Estimated by a model fitted to DFT

When the complex formed by a Zn dopant on a C site and a Cl dopant on a C site in 4H-SiC is calculated with ML-predicted HSE06, the pair binding energy (> 0 is attractive) for Fermi level in the middle of the gap is 2.6 eV. When the complex formed by a Sn dopant on a La site and a Fe dopant on a La site in hexagonal La$_{2}$O$_{3}$ is calculated with surrogate HSE06, the pair binding energy (> 0 is attractive) for Fermi level in the middle of the gap is 0.23 eV.